Values estimated by a neural network:

ML-r2SCAN+rVV10 run on ZnHg2Ba2Te5 in I-4m2 finished: estimated least direct gap slope with log volume = -1.00 eV